At the ML-HSE06 + spin-orbit coupling level, an InAs₀.₆₈₇₅P₀.₃₁₂₅/In₀.₃₁₂₅Al₀.₆₈₇₅As₀.₈₇₅P₀.₁₂₅ heterostructure, coherently strained to (001)-oriented In₀.₆₂₅Al₀.₃₇₅As (remark: this method failed a lab check) shows a ΔE_v (InAs₀.₆₈₇₅P₀.₃₁₂₅ relative to In₀.₃₁₂₅Al₀.₆₈₇₅As₀.₈₇₅P₀.₁₂₅) of 0.22 eV. At the ML-DFT-r2SCAN level, the NaCaYMoSe₆ (010) surface in Pc shows an IP of 5.49 eV.